ZnBi2Te6 [#14] was studied in ML-HSE06, where its high-frequency relative permittivity equals 18.

Within ML-HSE06, La2NSeF [#12] is found to have a high-frequency relative permittivity of 5.3.

Ba2FeScO6 [#14] was studied in ML-HSE06, where its high-frequency relative permittivity equals 6.0.

LuAl3O6 [#19] was studied in ML-HSE06, where its high-frequency relative permittivity equals 3.3.

La4FeO8 [Cmmm] was studied in ML-r2SCAN+U and HSE06, where its high-frequency relative permittivity equals 4.6.

Within ML-r2SCAN, MnTaWO6 [#107] is found to have a high-frequency relative permittivity of 6.1.

Within ML-r2SCANh, CuSc2Hf2N5 [#166] is found to have a high-frequency relative permittivity of 8.

Fe4W2O9 [#9] was studied in ML-HSE06, where its high-frequency relative permittivity equals 5.7.

La3ScO6 [#148] was studied in ML-HSE06, where its high-frequency relative permittivity equals 3.8.

Li2MnV(P2O7)2 [#1] was studied in ML-HSE06, where its high-frequency relative permittivity equals 3.0.

Within ML-HSE06, BiOSe [#139] is found to have a high-frequency relative permittivity of 10.

Within ML-HSE06, TlFeO(CO3) [#61] is found to have a high-frequency relative permittivity of 4.1.